Estimates for ideal, clean interfaces

Compound & Functional & Remark & Work of separation [J/m^2] \\
\hline
ZrH₂(112)/hexagonal GaN(101̄0) junction & estimated r2SCAN+rVV10 & this method failed a lab check: work of separation & 3 \\
rock salt-type TaC(001) with a Li(110) overlayer & estimated r2SCAN+rVV10 & this method has passed no lab check, and failed one on pairs that react & 1.8 \\
Mo₂GaC(0001)/hexagonal CdS(0001)A junction & estimated r2SCAN+rVV10 & this method failed a lab check: work of separation & 2.7 \\
Cr₃C₂(101)/tetragonal GeO₂(100) junction & estimated r2SCAN+rVV10 & this method failed a lab check: work of separation & 2.7 \\